Crystal  Space group  Case  Functional  Remark  Result
a-Hf₁₉.₄Ga₈.₄Pb₅.₅Zr₃.₃O₆₃.₄  -  -  ML-r2SCAN+rVV10  a learned potential made the glass  E_form -3.10 eV atom⁻¹
Rh5 Ti1  Cmmm, #65  -  ML-DFT (r2SCAN)  -  electrical resistivity at 300 K 18.5 micro-ohm cm
(111)-oriented Cu2 S1 Se3 Sn1 Zn1 surface  P1, #1  -  ML-DFT (r2SCAN)  -  IP 5.24 eV
BaSc2Si3O10  P21/m  -  ML-DFT (r2SCAN)  without LO-TO splitting  highest-frequency Γ mode without LO–TO splitting 1088 1/cm
As (arsenic)  R-3m, #166  Bi in dilute solid solution  ML-r2SCAN+rVV10  -  solution enthalpy referenced to the pure solute element 0.65 eV
InSi3N5  Pna21  -  ML-DFT (r2SCAN)  -  bulk modulus B0 179 GPa
TlPb2LaSnSe4S  R3m  at 300 K  ML-r2SCAN+rVV10  -  isotopically pure lattice thermal conductivity 0.65 W m⁻¹ K⁻¹
Mg6 O8 Ti1  Fm-3m, #225  nickel substituting for titanium (Ni_Ti)  ML-hybrid DFT (HSE06)  further charges may be stable  (0/-1) charge transition level above the VBM 1.80 eV
amorphous Ta50W35Te15 oxide  -  -  ML-r2SCAN with HSE06's shift  a learned potential made the glass; this method failed a lab check  predicted Tauc optical gap 4.04 eV
a-Sr₀.₇Zr₀.₃O₁.₃ on a 4H-SiC substrate  -  -  ML-r2SCAN with hybrid band edges  a learned potential made the glass; this method failed a lab check  conduction band offset of the insulator with respect to the semiconductor -0.22 eV
Au2 B3 Ir3 Pd1  Amm2, #38  -  ML-DFT (r2SCAN)  -  E_form -0.13 eV atom⁻¹
GdBiSe3  R-3m  -  ML-r2SCAN+rVV10  -  G 18.1 GPa
Gd2MgHfO6  P21/m  -  ML-DFT (r2SCAN)  without LO-TO splitting  highest-frequency Γ mode without LO–TO splitting 716 1/cm
(100)-oriented Ca1 Fe1 Mg2 N3 surface  P4/mmm, #123  -  ML-DFT (r2SCAN)  -  IP 3.14 eV
La1 O1 Pm1 S1  P4/nmm, #129  Pm–La exchange defect, charge: 0  ML-DFT (r2SCAN)  -  energy required to interchange two atoms on nearby lattice sites -0.09 eV
(011)-oriented Bi6 O20 P4 Sr1 surface  P-1, #2  -  ML-DFT (r2SCAN)  -  ΔE_ads(H₂O) at the r²SCAN level -0.90 eV